Estimates for ideal, clean interfaces

NiTe₂(0001) deposited on Nb₂B₃(010) was studied in ML-r²SCAN+rVV10, where its work per unit area to separate the interface into two free surfaces equals 2.59 J m-2. Within ML-r²SCAN+rVV10, YZn(100) deposited on BaPd(010) is found to have a work per unit area to separate the interface into two free surfaces of 1.35 J m-2. Mo(111) deposited on cubic NbN(100) was studied in ML-r²SCAN+rVV10, where its work per unit area to separate the interface into two free surfaces equals 3.11 J m-2. Within ML-r²SCAN+rVV10, Pnma Sb2S3(100) on Pnma CaZrO3(100) is found to have a work per unit area to separate the interface into two free surfaces of 0.74 J m-2. PtGe₂(110) deposited on CaS(100) was studied in ML-r²SCAN+rVV10 (remark: this method failed a lab check: work of separation), where its work per unit area to separate the interface into two free surfaces equals 0.54 J m-2. Within ML-r²SCAN+rVV10, Nb₃Au(111) deposited on BaMg₂P₂(0001) (remark: this method failed a lab check: work of separation) is found to have a work per unit area to separate the interface into two free surfaces of 2.52 J m-2. CuAl2-structured Ta₂Si(101) covered by Cd(0001) was studied in ML-r²SCAN+rVV10 (remark: this method has passed no lab check, and failed one on pairs that react), where its reversible work per unit area to separate the interface into two free surfaces equals 2.06 J m-2. Within ML-r²SCAN+rVV10, NbGa₃(112) deposited on TiSi₂(010) (Cmcm) is found to have a work per unit area to separate the interface into two free surfaces of 3.09 J m-2. V(100) deposited on RbN₃(001) was studied in ML-r²SCAN+rVV10 (remark: this method failed a lab check: work of separation), where its work per unit area to separate the interface into two free surfaces equals 1.89 J m-2. Within ML-r²SCAN+rVV10, Zr₂InN(0001) deposited on TmIn₃(111) is found to have a work per unit area to separate the interface into two free surfaces of 3.13 J m-2. Within ML-r²SCAN+rVV10, P6/mmm HfB2(10-11) on Pm-3m TbZn(110) is found to have a work per unit area to separate the interface into two free surfaces of 2.95 J m-2. Ni(100) deposited on Cr(100) was studied in ML-r²SCAN+rVV10, where its work per unit area to separate the interface into two free surfaces equals 4.11 J m-2. ZrAl₃(001) deposited on CoAl(110) was studied in ML-r²SCAN+rVV10, where its work per unit area to separate the interface into two free surfaces equals 3.57 J m-2. Within ML-r²SCAN+rVV10, Fm-3m Co(100) on Ibam Ba2ZnSb2(010) (remark: this method failed a lab check: work of separation) is found to have a work per unit area to separate the interface into two free surfaces of 1.53 J m-2. Ac(111) deposited on CaTi₂O₄(010) was studied in ML-r²SCAN+rVV10, where its work per unit area to separate the interface into two free surfaces equals 1.98 J m-2. ScGe(001) deposited on GaAs(100) was studied in ML-r²SCAN+rVV10 (remark: this method failed a lab check: work of separation), where its work per unit area to separate the interface into two free surfaces equals 1.36 J m-2. Within ML-r²SCAN+rVV10, YSe(100) deposited on Ca₄Bi₂O(001) (remark: this method failed a lab check: work of separation) is found to have a work per unit area to separate the interface into two free surfaces of 0.51 J m-2. Within ML-r²SCAN+rVV10, TaN(112̄0) (P6̄2m) deposited on CrO₂(100) is found to have a work per unit area to separate the interface into two free surfaces of 2.25 J m-2. Fe(100) deposited on LaMg₂(100) was studied in ML-r²SCAN+rVV10, where its work per unit area to separate the interface into two free surfaces equals 2.59 J m-2. Within ML-r²SCAN+rVV10, Ti₂Se(100) deposited on Ta₅Si₃(110) is found to have a work per unit area to separate the interface into two free surfaces of 3.43 J m-2. HfSi(110) deposited on Pt(110) was studied in ML-r²SCAN+rVV10, where its work per unit area to separate the interface into two free surfaces equals 5.18 J m-2. Within ML-r²SCAN+rVV10, I4/mmm Gd2BiO2(001) on P63/mmc Mg(0001) is found to have a work per unit area to separate the interface into two free surfaces of 1.67 J m-2. β-NaFeO2-structured LiGaO₂(100) covered by Zr(0001) was studied in ML-r²SCAN+rVV10 (remark: this method failed a lab check: a work of adhesion's change between two substrates), where its reversible work per unit area to separate the interface into two free surfaces equals 2.76 J m-2. Within ML-r²SCAN+rVV10, Dy(101̄1) deposited on TiSi(001) is found to have a work per unit area to separate the interface into two free surfaces of 2.93 J m-2.